Estimated by a model fitted to DFT

formula; space group; case; theory; remark; result
monoclinic HfO2; P21/c; Fe on Hf's site next to interstitial N; surrogate HSE06 hybrid DFT; -; binding energy (positive if they attract) (Fermi level at the host's own trapped hole's level) 0.38 eV
alpha-aluminum(III) oxide; -; P_Al-Ti_Al complex; ML-estimated HSE06 hybrid DFT; shallow levels aren't counted; transition level above valence band (+3/+2) 3.25 eV
monoclinic ZrO2; P21/c; Mg on Zr's site next to a vacancy of Zr; surrogate HSE06 hybrid DFT; shallow levels aren't counted; transition level above valence band (0/-2) 1.63 eV
InGaZnO4; P2/m; Hf on Zn's site next to Li on Zn's site, an ordered alloy; estimated HSE06 hybrid DFT; -; binding energy (positive if they attract) (Fermi level at the conduction band's bottom) 0.9 eV